trigonal Y₃Mg₄ScCuNi in P3 was studied in ML-r2SCAN, where its imaginary part of the relative permittivity at 633 nm equals 17.6.

Within ML-r2SCAN, orthorhombic NiRu₂Cd₈ in Immm is found to have a worst-axis resistivity scaling figure of merit ρ_0 × λ of 35.5 ×10⁻¹⁶ Ω m².

cubic CoGa(111) on a cubic ScRh₃(111) substrate was studied in ML-r2SCAN+rVV10, where its work function of the film minus that of the substrate equals 0.18 eV.

rhombohedral YNiCu₂ in R3m was studied in ML-r2SCAN, where its reflectivity at the dip wavelength equals 53.0 %.

Within ML-r2SCAN+rVV10, K(110)/SrF₂(111) (fluorite type) (remark: this method failed a lab check) is found to have a Young–Dupré contact angle of 55 degrees.

Cr7S5 in P4/nmm was studied in ML-r2SCAN, where its Young's modulus equals 66 GPa.

amorphous Fe₂₉C₅₀N₁₃H₈ (2.664 g/cm3) was studied in ML-r2SCAN+rVV10 (remark: a learned potential made the glass), where its avg. bond length equals 1.746 Å.

orthorhombic BaSm₂Se₄ in Pnma was studied in ML-r2SCAN+rVV10, where its elastic constant C44 equals 31.1 GPa.

Within ML-r2SCAN, tetragonal La₄PdTe in P4/mcc is found to have an A_U of 0.32.

rhombohedral Sc₆NbO₁₂ in R3̄ was studied in ML-r2SCAN, where its reflectivity at the dip wavelength equals 7.1 %.

Within ML-r2SCAN, monoclinic ZrCoMo₇Rh₆ in Pm is found to have an elastic constant C12 of 160 GPa.

monoclinic BaSrNi₃Ag₄F₁₄ in P2/m was studied in ML-r2SCAN+U, where its largest on-site spin moment (sphere-integrated) equals 1.76 μ_B.